ML-r2SCAN+U gives Cu2FeLu3O7 in P3m1, no. 156 an effective mass of holes of 7 m_e.

ML-r2SCAN with HSE06's shift predicts that amorphous tin indium hafnium oxide (Sn0.66In0.26Hf0.08O1.87) (remark: a learned potential made the glass; this method failed a lab check) has a predicted Eg (Tauc) of 2.4 eV.

ML-r2SCAN with HSE06 band edges predicts that SiGe(110) contacted by TaNi2 (remark: this method failed a lab check) has an n-type SBH of 0.6 eV.

ML-DFT-HSE06 gives Ga26IrN27 in Cm, no. 8 a predicted bandgap of 1.5 eV.

ML-DFT-r2SCAN predicts that MgEr on GaP(110) has an interface energy of -1.7 J/m2.

ML-r2SCAN+rVV10 predicts that monolayer GaSe on NbSe2 has an unrelaxed work of separation W_sep of 0.3 J/m2.

ML-DFT-r2SCAN gives Ga and Pb on each other's sites in Ga8PbS16Sr3 in Fddd, no. 70 (charge: 0) a defect formation energy E_form of a closely spaced antisite pair of 2.2 eV.

an ML model of a dielectric-dependent hybrid + SOC predicts that the interface of β-Al0.75In0.25GaO3 with β-(Al0.625Ga0.375)2O3 on a (001) β-AlGaO3 substrate (remark: this method failed a lab check) has an Ev(first layer) - Ev(second layer) of 0.2 eV.

ML-r2SCAN+U predicts that CrFeO8P2 in P21/m, no. 11 (300 K) has a κ_lat without phonon-isotope scattering of 9 W/m-K.

ML-DFT-r2SCAN predicts that As4Ba3Pt2 in C2/m, no. 12 has an αV/3 at 300 K of 14 10⁻⁶/K.

ML-DFT-r2SCAN gives amorphous Si83Ta9Sr8 oxide (remark: a learned potential made the glass) a predicted electronic band gap taking tail states into account of 4.1 eV.

ML-HSE06 on a learned potential's paths gives Sr migration by the vacancy mechanism in Sr2MnSbO6 in Cmcm (charge: 2, path: the easiest) a migration energy of 2.8 eV.

ML-DFT-r2SCAN predicts that CdRh2Te4 in Fd-3m, no. 227 has a predicted bandgap of 0.3 eV.

ML-DFT-r2SCAN gives Ag alloyed with Mn (T = 700 K) a ΔG_seg at grain boundaries of 0.0 eV.

ML-r2SCAN+rVV10 predicts that BiCsS4 in P2/c, no. 13 has an E_f of -0.6 eV atom⁻¹.

ML-r2SCAN+rVV10 predicts that amorphous As-S-Te (32 at.% S and 21 at.% Te, balance As) (remark: a learned potential made the glass) has a ρ of 4.2 g/cc.